Estimates for ideal, clean interfaces

Q: What does ML-r2SCAN+rVV10 give for body-centered cubic Li (110) with a CuAu-I-type MnPt (001) overlayer?
A: The work of separation is 2.8 J/m².

Task: estimate the ML-r2SCAN+rVV10 result for tetragonal Cu2CdSiTe4 (001) with a tetragonal Sn (100) overlayer (remark: this method failed a lab check: work of separation).
Answer: work of separation 0.6 J/m²

Q: What does ML-r2SCAN+rVV10 give for La (111) in contact with Nb2C (01−11) (remark: this method has passed no lab check, and failed one on pairs that react)?
A: The work of separation is 2.7 J/m².

Task: estimate the ML-r2SCAN+rVV10 result for monoclinic Cu6Sn5 (110) with a fcc Cu (111) overlayer.
Answer: work of separation 2.4 J/m²